Within ML-r²SCAN, quasi-harmonic to first order, Y4Al5Zn5Rh3N3 (space group P-3m1) is found to have an α$_V$/3 at 300 K (r2SCAN) of 11 ppm/°C.
Within ML-r²SCAN with HSE06 band edges, $\mathrm{Mg_{Al}}$ in rhombohedral Al$_3$O$_3$N (space group No. 166) (remark: further charges may be stable) is found to have a charge-state transition level (0/-) referenced to the VBM of 1.3 eV.